MnCu2HgS4 (space group Pm), neutral S vacancy, S-rich by ML-DFT (r2SCAN) -> ΔE_f 0.96 eV